Estimates, from a fitted model

Columns: ML-estimated volume modulus [GPa]; ML-estimated enthalpy of formation ΔH_f [eV per atom]
TmPtGe = 140 -1.15
Sm₂SGe₂ (P4/mbm) = 82 -1.33
Fe₃B₂Te₃O₁₂ (Ia3̄d) = 70 -1.65
LuTi2O4 = 168 -3.33
CaPt₂Bi₂ = 90 -0.59
Sm₀.₉₇Tb₀.₀₃ = 37.3 -0.04
RbCuGeO₄ = 45.1 -1.58
NaBe₂NiF₇ = 51 -3.09
Nb2B5 = 270 -0.70
Ce₃N₂ = 90 -1.44
GdRhAs = 110 -1.17
YbGe = 70 -0.81
Hf₀.₂₈Nb₀.₇₂B₂ = 279 -0.83
Ca₅.₉₄Ba₀.₀₆TeO₆ = 88 -2.99
Sn₄C = 64 0.30
Na(NbN₃)₄ = 147 -0.46